Panel (b): TbFeSe3, room-temperature ML-estimated static dielectric constant 24.8.

% EuH₃S₃: ML-estimated static relative permittivity = 9

Panel (b): Ga₂Ge₃N₂O₆, room-temperature ML-estimated dielectric constant 8.3.

The ML-estimated low-frequency dielectric constant of Hf₀.₇₁O₃SrTi₀.₂₉ takes the value 55.

As discussed, the ML-estimated static dielectric constant of C₃O₉Rb₃Tm is 6.4.